Learned estimates of DFT results for possibly hypothetical materials (not simulated directly):

When C2Co [C2/m] is calculated with ML-r2SCAN+rVV10, the maximum local spin magnetic moment μ_spin within a sphere is 0.8 μ_B.